Machine-learning estimates, not calculations

YOF (R-3m), La migration by the interstitial mechanism, rhombohedral, charge +3 by surrogate HSE06 hybrid DFT -> migration barrier 2.36 eV
HfSiO4 (I41/amd), vacancy of O next to interstitial Be by estimated HSE06 hybrid DFT -> binding energy (V_{O}⁺² + Beᵢ⁺² -> (V_{O}-Beᵢ)⁺⁴, > 0 is attractive) -1.1 eV
cubic BAs, H at an interstitial site complexed with N at an interstitial site by ML-predicted HSE06 hybrid DFT -> binding energy (Hᵢ⁰ + Nᵢ⁻¹ -> (Hᵢ-Nᵢ)⁻¹, > 0 is attractive) 1.27 eV
monoclinic HfO₂ (P2₁/c, No. 14), As substituting for Hf complexed with P substituting for O by ML-estimated HSE06 hybrid DFT (remark: shallow levels aren't counted) -> (0/+4) transition level above the valence band 2.29 eV
β-Si₃N₄, Zr substituting for Si complexed with vanadium at an interstitial site by ML-predicted HSE06 hybrid DFT -> binding energy (Zr_{Si}⁻¹ + vanadiumᵢ⁰ -> (Zr_{Si}-vanadiumᵢ)⁻¹, > 0 is attractive) 1.46 eV
diamond-cubic Ge (Fd-3m), C on Ge's site next to interstitial Cu by ML-estimated HSE06 hybrid DFT -> binding energy (E_F at the CBM, > 0 is attractive) 0.03 eV
ZrSiO4 (I41/amd), B on Si's site next to Ti on Si's site by ML-predicted HSE06 hybrid DFT (remark: shallow levels aren't counted) -> (−2/−1) double acceptor level below the conduction band 1.07 eV
alpha-quartz SiO2 (P3221), C on O's site next to Nb on Si's site by ML-estimated HSE06 hybrid DFT (remark: shallow levels aren't counted) -> (−1/0) acceptor level below the conduction band 3.24 eV
zinc blende CdTe, migration of the Au interstitial, charge state +3 by surrogate r2SCAN meta-GGA -> migration barrier 0.91 eV
bixbyite Sc₂O₃, migration of the Ge interstitial, charge state 0 by ML-predicted HSE06 hybrid DFT -> migration barrier 1.01 eV
β-Ga₂O₃, N substituting for O complexed with Be at an interstitial site by ML-estimated HSE06 hybrid DFT -> binding energy (N_{O}⁺¹ + Beᵢ⁺² -> (N_{O}-Beᵢ)⁺³, > 0 is attractive) -0.57 eV
theta-Al₂O₃ (C2/m, No. 12), P substituting for O complexed with H at an interstitial site by ML-HSE06 hybrid DFT -> binding energy (P_{O}⁻¹ + Hᵢ⁻¹ -> (P_{O}-Hᵢ)⁻², > 0 is attractive) -0.36 eV